As13 Zr12 (R-3m) by ML-r²SCAN -> ωp 3.20 eV
ordered K0.5Na0.5Br (R-3m) by ML-HSE06 -> predicted band-gap energy 5.47 eV